Calculated results with some random noise added

{"formula": "monoclinic HfO₂", "sg": "No. 14", "case": "Si incorporated on the Hf sublattice adjacent to Sr incorporated on the Hf sublattice (Si_Hf–Sr_Hf)", "xc": "approximate HSE", "remark": "the host may rearrange around Si_Hf–Sr_Hf(+1); a lower state of Si_Hf–Sr_Hf(+1) may be missing; the host may rearrange around Si_Hf–Sr_Hf(0)", "charge-state transition level (+/0) referenced to the VBM [eV]": 0.53}
{"formula": "corundum (Al₂O₃)", "case": "Ca incorporated on the Al sublattice adjacent to Si incorporated on the Al sublattice (Ca_Al–Si_Al)", "xc": "approximate HSE", "charge-state transition level (0/2-) referenced to the VBM [eV]": 7.84}